Estimated by a model fitted to DFT

crystal	functional	remark	work of separation [J/m²]
TiO2 (110) [P42/mnm] on tetragonal Sr4As2O (110)	surrogate r²SCAN+rVV10	-	1.02
tetragonal Hf2Si (101) on tetragonal CoPt (001)	surrogate r²SCAN+rVV10	-	4.61
cubic NbN (100) on cubic NaCl (100)	surrogate r²SCAN+rVV10	this method failed a lab check: work of separation	0.35
hexagonal Lu (0001) on cubic Ni3Si (111)	surrogate r²SCAN+rVV10	-	3.99
tetragonal HfSiS (001) on cubic Na2Te (110)	surrogate r²SCAN+rVV10	this method failed a lab check: work of separation	0.3
P6222 NbSi2(10-10) on Cmc21 Ag2GeS3(100)	surrogate r²SCAN+rVV10	this method failed a lab check: work of separation	1.6
cubic ScSe (100) on monoclinic TiO (201)	surrogate r²SCAN+rVV10	-	1.31
monoclinic Pd5B2 (100) on orthorhombic Cu3Al (001)	surrogate r²SCAN+rVV10	-	3.23
P4/mmm TiAl(110) on Fm-3m Ca(110)	surrogate r²SCAN+rVV10	-	1.43
Ti (0001) on top of B-terminated Mo2B (001)	surrogate r²SCAN+rVV10	this method has passed no lab check, and failed one on pairs that react	5.47
Y (0001) on top of Ga-terminated Ti2GaC (0001)	surrogate r²SCAN+rVV10	this method has passed no lab check, and failed one on pairs that react	3.2
cubic TiN (100) on cubic PmPo (100)	surrogate r²SCAN+rVV10	-	1.06
hexagonal La (0001) on orthorhombic Ca2Sn (100)	surrogate r²SCAN+rVV10	this method failed a lab check: work of separation	1.2
orthorhombic NbB (111) on hexagonal MoS2 (0001)	surrogate r²SCAN+rVV10	this method failed a lab check: work of separation	1.04
trigonal PtS2 (0001) on orthorhombic GdGaO3 (110)	surrogate r²SCAN+rVV10	-	0.58
cubic NiAl (110) on tetragonal Nb4O5 (100)	surrogate r²SCAN+rVV10	-	2.76